{"formula": "Rh (100)/1L-MoSSe (Se side down)", "xc": "ML-r2SCAN+rVV10", "unrelaxed W_sep [J/m2]": 1.57}
{"formula": "C6H14F4N4", "sg": "Pnnm", "xc": "ML-r2SCAN+rVV10", "predicted electronic band gap [eV]": 5.78}
{"formula": "RbSmS2 (0001) grown on Sm2O2S (0001)", "xc": "ML-r2SCAN+rVV10 with HSE06 band edges", "remark": "4f levels left out", "valence band offset E_v(RbSmS2) − E_v(Sm2O2S) [eV]": 3.25}
{"formula": "Zn3Ga9Se20", "sg": "C2/m", "xc": "ML-r2SCAN, from the Fermi surface", "average plasma frequency [eV]": 1.08}